Machine-learning estimates, not calculations

the TiO2(101) [P42/mnm]/orthorhombic MgB4(001) interface was studied in ML-r2SCAN+rVV10, where its work of separation equals 2.3 J/m². Within ML-r2SCAN+rVV10, Fm-3m Rh(110) on C2/m Pt3Si(110) is found to have a work of separation of 4 J/m². Within ML-r2SCAN+rVV10, I4/mmm Pa(101) on I4/mmm Ca2ZnN2(001) (remark: this method failed a lab check: work of separation) is found to have a work of separation of 3.2 J/m². the bct In(001)/hexagonal Ru7B3(10-10) interface was studied in ML-r2SCAN+rVV10, where its work of separation equals 2.8 J/m². Within ML-r2SCAN+rVV10, the cubic Cu3Au(110)/trigonal MgBr2(0001) interface (remark: this method failed a lab check: work of separation) is found to have a work of separation of 0.3 J/m². the FeB-type TiB(101)/orthorhombic ScAlN2(100) [wurtzite (11-20)] interface was studied in ML-r2SCAN+rVV10 (remark: this method failed a lab check: work of separation), where its work of separation equals 3 J/m². Within ML-r2SCAN+rVV10, the cubic TiIr3(110)/monoclinic Ir4Si5(001) interface is found to have a work of separation of 5.2 J/m². the tetragonal WSi2(101)/rhombohedral RbTbSe2(10-14) interface was studied in ML-r2SCAN+rVV10 (remark: this method failed a lab check: work of separation), where its work of separation equals 0.8 J/m². Within ML-r2SCAN+rVV10, P4/mbm Ta3B2(110) on Immm Ti3B4(001) is found to have a work of separation of 4.3 J/m². Within ML-r2SCAN+rVV10, the hexagonal VP(10-10)/wurtz-stannite Cu2MgSiSe4(010) interface (remark: this method failed a lab check: work of separation) is found to have a work of separation of 0.9 J/m². the monoclinic Ni3Sn4(001)/trigonal MgI2(0001) interface was studied in ML-r2SCAN+rVV10 (remark: this method failed a lab check: work of separation), where its work of separation equals 0.3 J/m². Within ML-r2SCAN+rVV10, the orthorhombic ZrGeTe4(010)/orthorhombic Sr2Sn(001) interface is found to have a work of separation of 1 J/m². the Cu3Au-type NbIr3(100)/cubic NbO(100) interface was studied in ML-r2SCAN+rVV10, where its work of separation equals 5.4 J/m². Within ML-r2SCAN+rVV10, Y(0001) on Si2N2O(110) (sinoite structure) (remark: this method failed its lab check) is found to have a work of separation of 2.8 J/m². Within ML-r2SCAN+rVV10, the orthorhombic FeP2(010)/rhombohedral RbYS2(10-14) interface is found to have a work of separation of 0.5 J/m². the MAX-phase Ti2GaN(0001)/marcasite-type NiSb2(110) interface was studied in ML-r2SCAN+rVV10, where its work of separation equals 4 J/m². Within ML-r2SCAN+rVV10, the rhombohedral Bi(0001)/tetragonal V3B2(100) interface is found to have a work of separation of 2.1 J/m². Within ML-r2SCAN+rVV10, the bct In(110)/monoclinic PbTi3O7(101) interface (remark: this method failed a lab check: work of separation) is found to have a work of separation of 0.6 J/m². the cubic TiC(100)/rhombohedral RbDyS2(10-14) interface was studied in ML-r2SCAN+rVV10 (remark: this method failed a lab check: work of separation), where its work of separation equals 0.7 J/m². Within ML-r2SCAN+rVV10, the cubic LaSn3(100)/cubic ZrMo2(100) interface is found to have a work of separation of 3.3 J/m². Within ML-r2SCAN+rVV10, the hexagonal PdTe(0001)/monoclinic Hf2Te(100) interface is found to have a work of separation of 1.9 J/m². the cubic BaZrO3(110)/trigonal SrMg2Sb2(0001) interface was studied in ML-r2SCAN+rVV10, where its work of separation equals 1 J/m². Within ML-r2SCAN+rVV10, the hexagonal MoP(0001)/tetragonal CuInSe2(101) interface (remark: this method failed a lab check: work of separation) is found to have a work of separation of 3.2 J/m². the monoclinic Hf2Te(100)/WC-type ZrTe(11-20) interface was studied in ML-r2SCAN+rVV10, where its work of separation equals 1.4 J/m².